Approximate values from a learned model for possibly hypothetical materials.

Q: What does ML-r²SCAN with HSE06 band edges give for Ti₅Ge₃ in contact with SiGe(110) (remark: this method failed a lab check)?
A: The electron barrier height is 0.56 eV.

Task: estimate the ML-r²SCAN+rVV10 result for In₄Sn₃O₁₂(001) (P1̄) on Ag₂BaSnS₄(001) (I222) (remark: this method failed a lab check).
Answer: work of separation 0.94 J/m²

Q: What does ML-r²SCAN give for PtAl₂ in contact with Ga₂AsSb(001)?
A: The interfacial energy per unit area (γ_int) is 0.85 J/m².

Q: What does ML-r²SCAN give for Zr₆GaC₄ (space group Cmcm)?
A: The bulk modulus is 177 GPa.